formula, space group, system, theory, remark, result
RuB2(110) (Pmmn) on GeSe(001) (Pnma), -, -, ML-r2SCAN+rVV10 with HSE06 band edges, this method failed a lab check, Ec − EF at the interface 0.86 eV
Xe(100) (Fm-3m)/SiSe2(010) (Ibam) stack, -, -, ML-r2SCAN+rVV10 with HSE06 band edges, -, valence band offset of Xe with respect to SiSe2 -1.81 eV
amorphous Si54P46 oxynitride with 43% N, -, -, ML-r2SCAN meta-GGA, a learned potential made the glass, total dielectric constant (electronic + ionic) 5.87
Ir(001) on an Y2Si2O7(111) substrate, -, -, ML-r2SCAN+rVV10 with HSE06 band edges, -, Ec − EF at the interface 2.97 eV
Fm-3m ErAs(100) on P-43m Cu3NbS4(100), -, -, ML-r2SCAN+rVV10 with HSE06 band edges, this method failed a lab check; 4f levels left out, Ec − EF at the interface 0.69 eV
La3TaO7(001) (Cmcm)/P(010) (Cmce) stack, -, -, ML-r2SCAN+rVV10 with HSE06 band edges, -, valence band offset of La3TaO7 with respect to P -2.01 eV
(001)-oriented DySiCa surface, "Pnma, No. 62", -, ML-r2SCAN meta-GGA, -, work function Φ 2.76 eV
CaLa2WO7, "P21/c, No. 14", T = 300 K, ML-r2SCAN meta-GGA, -, lattice thermal conductivity κl in the absence of isotopic disorder 2.30 W/(m·K)
amorphous Ga21Ge9Te70 (at.%), -, -, ML-r2SCAN+D3, a learned potential made the glass, formation energy -0.10 eV/atom
Cs4KBiTeS6, "C2/m, No. 12", -, ML-HSE06 + SOC, -, hole effective mass mp* 4.4 m0
Ga3AlO6, "C2/m, No. 12", substitutional La impurity at the Al site, ML-DD-RSH-CAM, further charges may be stable, trap level Et − Ev (+/0) 1.81 eV
(10-1)-oriented BPN3H9 surface, "P21/c, No. 14", from the bulk band edges, ML-HSE06 hybrid DFT, -, IP 6.52 eV